Output of a DFT surrogate for materials that may not exist.

Ni₃Si(100) on top of BaHfN₂(001) by ML-r²SCAN+rVV10 with HSE06 band edges (remark: this method failed a lab check) -> ΦBn 0.83 eV